ML estimates

compound  symmetry  method  ordinary refractive index at 589 nm
SrPb7F16  P-4, #81  ML-r²SCAN shifted to the HSE06 gap  1.82
Sr2InS3Cl  P4/nmm, #129  ML-r²SCAN shifted to the HSE06 gap  2.25
Cs3Ag3N2  R-3m  ML-r²SCAN shifted to the HSE06 gap  2.86
EuLaV2O8  I-4m2, #119  ML-r²SCAN shifted to the HSE06 gap  1.91
KBiIn2Cl6  R3  ML-r²SCAN+rVV10 shifted to the HSE06 gap  2.07
CsNaGa2H8  R-3  ML-r²SCAN shifted to the HSE06 gap  1.67
CsHgTaF6  P312, #149  ML-r²SCAN+rVV10 shifted to the HSE06 gap  1.59
AgBiO2  R-3m, #166  ML-r²SCAN shifted to the HSE06 gap with spin–orbit coupling  2.75
Cs3K2PuI9  P-3m1, #164  ML-r²SCAN+rVV10 shifted to the HSE06 gap  1.76
K2SrCaSb2  P-3m1, #164  ML-r²SCAN+rVV10 shifted to the HSE06 gap  3.46
K3InC12O12F18  P-3, #147  ML-r²SCAN shifted to the HSE06 gap  1.49
LaAgSbF  P4/nmm  ML-r²SCAN shifted to the HSE06 gap  4.41
Rb2MgH4  P42/mnm, #136  ML-r²SCAN+rVV10 shifted to the HSE06 gap  1.76
ZnCd2S3  I41/acd  ML-r²SCAN+rVV10 shifted to the HSE06 gap  2.46
NaSr4O4F  I4/m, #87  ML-r²SCAN shifted to the HSE06 gap  1.76
K7Rb7U7FeBr44  P-31c, #163  ML-r²SCAN+U shifted to the HSE06 gap  1.78